These calculated values have been blurred a little, so none is exact.

Next is Pt migration by the interstitial mechanism in SnO (P4/nmm, tetragonal, charge 0), where approximate r2SCAN meta-GGA puts the barrier to migration along the (0 0 1) plane at 0.7 eV.
Our approximate HSE06 hybrid DFT estimate of the migration energy along [0 0 1] for diffusion of the Sn_Hf-V_Hf complex in monoclinic hafnium oxide (-4 charge state) is about 3.09 eV.
Approximate HSE06 hybrid DFT | interstitial boron diffusion in 3C-silicon carbide (+1 charge state) (remark: The lowest form's or the saddle's largest moves, in the smaller cell and then in HSE06, add up to over 0.8 Å, so HSE06's value is less sure) | migration barrier for 3D diffusion | 1.01 eV
For a system consisting of Au migration by the vacancy mechanism in W (Im-3m, bcc, on W's site, paired with a vacancy of W), the approximate r2SCAN meta-GGA migration barrier for 3D diffusion is about 1.9 eV.
This section concerns interstitial hydrogen diffusion in 4H-silicon carbide (-1 charge state), whose barrier to migration along the (0 0 1) plane in approximate r2SCAN meta-GGA is about 2.11 eV.
For interstitial carbon diffusion in monoclinic hafnium oxide (-2 charge state), we find the approximate r2SCAN meta-GGA barrier to migration along the (1 0 0) plane to be 2.11 eV.
Approximate r2SCAN meta-GGA predicts the barrier to migration along the (0 0 1) plane for interstitial cobalt diffusion in wurtzite zinc oxide (+2 charge state, unpaired electrons: 3) to be about 0.21 eV.
According to approximate r2SCAN meta-GGA, the migration barrier for 3D diffusion for H migration by the interstitial mechanism in Ni (Fm-3m, fcc) equals about 0.39 eV.
According to approximate HSE06 hybrid DFT, the migration barrier for 3D diffusion for interstitial nitrogen diffusion in wurtzite beryllium oxide (-3 charge state) equals about 3.37 eV.
Based on approximate HSE06 hybrid DFT, the barrier to migration along the (0 0 1) plane for interstitial chlorine diffusion in 4H-silicon carbide (+1 charge state) is estimated at about 2.10 eV.
Result for interstitial lithium diffusion in hexagonal lanthanum oxide (+1 charge state) (remark: The lowest form's or the saddle's largest moves, in the smaller cell and then in HSE06, add up to over 0.8 Å, so HSE06's value is less sure), approximate r2SCAN meta-GGA level, barrier to migration along the (0 0 1) plane: about 0.1 eV.
Going by approximate r2SCAN meta-GGA, the migration barrier for 3D diffusion for diffusion of the Ge_Al-V_Al complex in fcc aluminum should be 0.9 eV.
Applied to interstitial chromium diffusion in zinc-blende boron arsenide (+1 charge state, unpaired electrons: 5), approximate r2SCAN meta-GGA gives the migration barrier for 3D diffusion as 1.49 eV.
Note that the approximate r2SCAN meta-GGA migration barrier for 3D diffusion for interstitial platinum diffusion in bixbyite scandium oxide (neutral) is about 1.70 eV.
With approximate r2SCAN meta-GGA, the migration barrier for 3D diffusion for Br migration by the interstitial mechanism in Y3Al5O12 (Ia-3d, garnet, charge -1) (remark: In r2SCAN a form with the displaced host atom further from the guest, or the host further rearranged, lies up to 0.9 eV below the lowest compact form) is about 0.58 eV.
Applied to interstitial antimony diffusion in rutile tin dioxide (+3 charge state), approximate HSE06 hybrid DFT gives the migration energy along [1 -1 0] as about 2.0 eV.
We report the approximate HSE06 hybrid DFT migration barrier for 3D diffusion for Hf migration by the vacancy mechanism in Y2O3 (Ia-3, bixbyite, on Y's site, paired with a vacancy of Y, charge -2) as about 3.4 eV.
